Within ML-r²SCAN+rVV10, C12H10N2S2 (space group I4) (remark: without LO-TO splitting) is found to have a top zone-centre optical mode of 3378 cm^-1.
RhPd3Co2Mg33 (space group I-4m2, No. 119) was studied in ML-DFT (r2SCAN), where its plasma energy ħω_p equals 3.54 eV.
monolayer ZrSe2 on Ir(111) was studied in ML-r²SCAN+rVV10 with HSE06 band edges (remark: this method failed a lab check), where its n-SBH equals 0.47 eV.
Mg3UN4 (space group P2/c) was studied in ML-hybrid DFT (HSE06), where its predicted band gap equals 2.72 eV.
Within ML-DFT (r2SCAN), the (31-2) surface of Sr3Al10ZrO20 (space group C2/m) (from the bulk band edges) is found to have a valence band maximum below the vacuum level of 6.99 eV.
Sn2Te3Pb2Se3N2 (space group P3m1, No. 156) was studied in ML-DFT (r2SCAN), where its bulk resistivity at room temperature equals 108 micro-ohm cm.
Within ML-DFT (r2SCAN), the (100) surface of ErP5O14 (space group Pnma) is found to have a surface energy of 0.60 J m-2.
Al4MgON4 (space group R3m, No. 160) was studied in ML-HSE06+D3, where its formation energy equals -1.83 eV/atom.
Within ML-DFT (r2SCAN), the BaSi6–SiGe(100) interface is found to have an interface energy per unit area of 0.05 J m-2.
Within ML-DFT (r2SCAN), AlInAg2Te4 (space group P2_1/c, No. 14) (temperature: 300) is found to have a Tr(κL)/3 of the isotopically pure material at 300 K (BTE, r2SCAN functional) of 0.95 W m-1 K-1.
P-6m2 NbN(10-11) on P42/nmc HfO2(001), fit 2 was studied in ML-r²SCAN+rVV10 (remark: this method failed a lab check), where its work of separation equals 2.71 J m-2.
Within ML-r²SCAN+rVV10, the AlAs(100) [F-43m]/InP(110) [F-43m] interface (remark: this method failed a lab check) is found to have a work of separation of 1.50 J m-2.
Zn2Cs4SiGeTe8 (space group P-1, No. 2) was studied in ML-r²SCAN+rVV10, where its Tr(κL)/3 of the isotopically pure material at 300 K (BTE, r2SCAN functional) equals 0.276 W m-1 K-1.
Within ML-r²SCAN with HSE06 band edges, Cl on the O site in Hf7Ca2O16 (space group R-3, No. 148) (Δμ at the growth limit of lowest defect ΔHf) (remark: further charges may be stable) is found to have a midgap formation energy of 1.14 eV.
CaSr2P2 (space group Cmc2_1, No. 36) was studied in ML-DFT (r2SCAN) (remark: without LO-TO splitting), where its top zone-centre optical mode equals 298 cm^-1.
Within ML-DFT (r2SCAN), the interface between Ni3Al and amorphous SiO2 (remark: a learned potential made the glass; this method failed a lab check) is found to have a WF_eff of 4.32 eV.